Estimated by a model fitted to DFT

monoclinic HfO2 (P21/c), Fe on Hf's site next to In on Hf's site by ML-estimated HSE06 hybrid DFT (remark: shallow levels aren't counted) → (2−/1−) level relative to the valence band maximum 1.43 eV